Task: estimate the ML-HSE06 hybrid DFT result for Ag$_8$P(BC$_4$N$_4$)$_7$(CN)$_4$ (Cm, #8).
Answer: estimated bandgap 4.06 eV